Approximate values from a learned model for known or invented materials (not calculations).

monoclinic Sr2GdBiO6 (space group P2_1/c) | ML-DFT (r2SCAN) | ε∞: 4.32
CsAg2TaSe4 (space group Ama2) | ML-r²SCAN and r²SCAN+rVV10 | ε∞: 4.86
MnTiSe3 (space group R-3) | ML-r²SCAN and HSE06 | ε∞: 13.9
triclinic Li2VF6 (space group P-1) | ML-DFT (r2SCAN) | ε∞: 2.52
trigonal AgNbTeO6 (space group P-31c) | ML-hybrid DFT (HSE06) | ε∞: 4.15
Na4Sr4V3NiF24 (space group P-1) | ML-hybrid DFT (HSE06) | ε∞: 2.17
monoclinic Fe2O2(SeO3) (space group P2_1/c) | ML-hybrid DFT (HSE06) | ε∞: 4.59
monoclinic Ba2V2NiTe2O12 (space group P2_1/m) | ML-hybrid DFT (HSE06) | ε∞: 3.82
monoclinic TiSbO3N (space group C2/m) | ML-r²SCAN+U | ε∞: 5.88
Sr(OH)Br (space group P63mc) | ML-hybrid DFT (HSE06) | ε∞: 2.82
monoclinic LaMo7S24 (space group C2) | ML-DFT (r2SCAN) | high-frequency dielectric constant ε∞ (r2SCAN): 7.11
Rb2HgSI2 (space group Cmc21) | ML-hybrid DFT (HSE06) | ε∞: 3.36
rhombohedral NiCr2GeO6 (space group R3) | ML-hybrid DFT (HSE06) | ε∞: 4.73
monoclinic RbNaTiO3 (space group C2/c) | ML-PBEsol+U | ε∞: 3.36
orthorhombic LiScGeS4 (space group Pnma) | ML-DFT (r2SCAN) | ε∞: 5.81
triclinic CsPbAsS4 (space group P-1) | ML-hybrid DFT (HSE06) | ε∞: 4.89
LiClO4 (space group C2/m) | ML-hybrid DFT (HSE06) | ε∞: 2.24
trigonal Sn4MoS3O16 (space group P312) | ML-r²SCAN+U and HSE06 | ε∞: 3.64
orthorhombic Ti16Cl21F7 (space group Pmma) | ML-r²SCANh | ε∞: 4.05
monoclinic Nb2O5 (space group Cm) | ML-hybrid DFT (HSE06) | ε∞: 4.69
orthorhombic SrBi2As2O9 (space group Cmc2_1) | ML-hybrid DFT (HSE06) | ε∞: 4.10
cubic Ba3CaTi4O12 (space group Im-3m) | ML-DFT (r2SCAN) | high-frequency dielectric constant ε∞ (r2SCAN): 5.95
triclinic La2Te2O9 (space group P-1) | ML-DFT (r2SCAN) | high-frequency dielectric constant ε∞ (r2SCAN): 3.86
rhombohedral KInO2 (space group R-3m) | ML-DFT (r2SCAN) | high-frequency dielectric constant ε∞ (r2SCAN): 3.54
Li2CaHfF8 (space group I-4) | ML-hybrid DFT (HSE06) | ε∞: 2.16
orthorhombic Lu2TiS5 (space group Cmcm) | ML-DFT (r2SCAN) | high-frequency dielectric constant ε∞ (r2SCAN): 7.37
orthorhombic ordered Cs0.5K0.5Br (space group Cmcm) | ML-hybrid DFT (HSE06) | ε∞: 2.51
monoclinic BaSeZr2O8 (space group C2/m) | ML-DFT (r2SCAN) | ε∞: 3.78
hexagonal GdPSe3S (space group P-6m2) | ML-r²SCAN and r²SCAN+rVV10 | ε∞: 5.95
Tl4Nb2S11 (space group C2) | ML-r²SCAN and r²SCAN+rVV10 | ε∞: 7.31
Na2Al2Ge3O10 (space group Fdd2) | ML-hybrid DFT (HSE06) | ε∞: 2.47
orthorhombic La3BiS6 (space group Cmc2_1) | ML-DFT (r2SCAN) | high-frequency dielectric constant ε∞ (r2SCAN): 6.81